Machine-learning estimates (not first-principles results).

We ran ML-r2SCAN+rVV10 with HSE06 band edges on Bi vacancy in Bi2ZrSnS6 in P21/m (in the growth that favours it most) (remark: further charges may be stable) and found that its formation energy with Fermi level in mid gap is 0.93 eV.

When Zr9Te3Se4S2 in P4/mmm is calculated with ML-r2SCAN meta-GGA, the bulk modulus is 89 GPa.

When the interface of In₀.₅Al₀.₃₇₅Ga₀.₁₂₅As with In₀.₆₈₇₅Al₀.₃₁₂₅As₀.₂₅P₀.₇₅, coherently strained to (001)-oriented InP is calculated with ML-HSE06 + SOC (remark: this method failed a lab check), the hole barrier from the first layer into the second is 0.22 eV.

We ran ML-r2SCAN+rVV10 on ordered BaTe₀.₇₅S₀.₂₅ in P2/c and found that its mean electron mass is 0.41 electron masses.